Formula & Space group & Functional & Remark & Gap slope with pressure [meV/GPa] \\
\hline
LaAsOS$_2$ & P4/nmm & ML-r2SCAN+rVV10 & - & -29 \\
KGeIO$_6$ & P6$_3$22 & ML-r2SCAN & - & 50 \\
YPtCuS$_6$ (yttrium platinum copper sulfide) & P312 & ML-r2SCAN & - & -19 \\
IrMnF$_6$ (iridium manganese fluoride) & P$\bar{1}$ & ML-r2SCAN+U & - & -20 \\
SrCa$_2$ZnGe$_2$PdO$_{10}$ & Pmn2$_1$ & ML-r2SCAN & - & 5 \\
BaCa7W8O32 & P-4 & ML-r2SCAN & - & -1 \\
Ba$_3$Ra$_2$SrO$_6$ (barium radium strontium oxide) & C2/c & ML-r2SCAN+rVV10 & - & -34 \\
CaGa$_2$O$_4$ (calcium gallium oxide) & Ama2 & ML-r2SCAN & - & 21 \\
Y$_2$C$_3$Se & C2/m & ML-r2SCAN & - & -14 \\
TeAsPS$_5$ & Cmcm & ML-r2SCAN+rVV10 & - & -100 \\
Ag2MgSiTe4 & I-4 & ML-r2SCAN+rVV10 & - & 60 \\
Ca$_3$Lu$_4$O$_9$ (calcium lutetium oxide) & R3 & ML-r2SCAN & - & 22 \\
K₇SmFe₆O₂(PO₄)₈ & P1̄ & ML-r2SCAN+U & 4f levels left out & 22 \\
KAl$_2$Br$_7$ (potassium aluminum bromide) & P2$_1$/c & ML-r2SCAN+rVV10 & - & 40 \\
Ca2ZnAs2 & Cmc21 & ML-r2SCAN+rVV10 & - & -21 \\
Tl$_4$PaS$_4$ (thallium protactinium sulfide) & C2/m & ML-r2SCAN+rVV10 & - & -42 \\
KGaMo$_2$O$_8$ (potassium gallium molybdenum oxide) & P$\bar{1}$ & ML-r2SCAN & - & 9 \\
BaGeSiSe$_4$ & P2$_1$/m & ML-r2SCAN & - & -28 \\
HgCdTe$_2$ (mercury cadmium telluride) & Cm & ML-r2SCAN+rVV10 & - & 69 \\
Sr$_3$SbP & P2$_1$/c & ML-r2SCAN+rVV10 & - & 35 \\
C6O3N6 & P21/c & ML-r2SCAN+U & - & -55 \\
Cs$_3$Na$_3$Sc$_2$Bi$_6$Cl$_{30}$ & R$\bar{3}$c & ML-r2SCAN+rVV10 & - & -41 \\
K3PtHS2O6Br2 & Cmc21 & ML-r2SCAN & - & -16 \\
CoIn$_2$O$_4$ (cobalt indium oxide) & I$\bar{4}$ & ML-r2SCAN & - & 3 \\
SrCo$_3$O$_9$ (strontium cobalt oxide) & Cc & ML-r2SCAN+U & - & -19 \\
LaMgPO & P4/nmm & ML-r2SCAN & - & -14 \\
Fe(NO$_3$)$_2$ & C2/c & ML-r2SCAN+U & - & -35 \\
FrRbNbGaF$_{11}$ & Cm & ML-r2SCAN & - & -9 \\
BaYCuCoO$_5$ & P4mm & ML-r2SCAN+U & - & 2 \\
Ca$_2$TaVMoO$_8$ & R$\bar{3}$ & ML-r2SCAN+U & - & -8 \\
C$_7$H$_8$Br$_2$O$_4$ & C2/c & ML-r2SCAN+rVV10 & - & -81 \\